Properties predicted by machine learning for known or invented materials.

crystal & symmetry & case & functional & remark & result \\
\hline
CuTe(001) (Pmmn) grown on YSi2(10-10) (P6/mmm) & - & - & ML-r2SCAN+rVV10 & this method failed a lab check & work of separation 0.44 J/m² \\
ML α-In2Se3 (octahedral In down) contacted by Pd(100) & - & - & ML-r2SCAN+rVV10 with HSE06 band edges & this method failed a lab check & electron barrier -0.15 eV \\
interface of GaSb with GaSb0.875As0.125 (substrate: InP(001)) & - & - & ML-HSE06+SOC & this method failed a lab check & electron barrier from the first layer into the second -0.11 eV \\
Pt2Zn3 & Fdd2 & (010) surface & ML-DFT (r2SCAN) & - & surface energy 1.31 J/m2 \\
In5Zn & P1, no. 1 & - & ML-DFT (r2SCAN) & - & shear modulus 7.8 GPa \\
non-crystalline TiGeZrOx (Ti:Ge:Zr = 62:25:13) & - & - & ML-r2SCAN with HSE06's shift & a learned potential made the glass; this method failed a lab check & predicted Tauc gap 4.21 eV \\
RuSi(110) (P2_13) deposited on Si3N4(10-10) (P31c) & - & - & ML-r2SCAN+rVV10 with HSE06 band edges & - & valence offset (film less substrate) 2.04 eV \\
IrNb2S6 & C2/m, no. 12 & - & ML-r2SCAN+rVV10 & - & bulk modulus 48.2 GPa \\
AGSe & Pna2_1, no. 33 & - & ML-DFT (r2SCAN) & - & static dielectric constant 10.4 \\
SrLaLiS3 & Pnma & - & ML-DFT (r2SCAN) & - & predicted band gap 2.45 eV \\
amorphous Al74Ba23B3 oxynitride with 13% N & - & - & ML-r2SCAN with HSE06's shift & a learned potential made the glass; this method failed a lab check & predicted Tauc gap 4.77 eV \\
FeBr3O9 & P6_3, no. 173 & - & ML-DFT (r2SCAN) & - & electronic permittivity 3.74 \\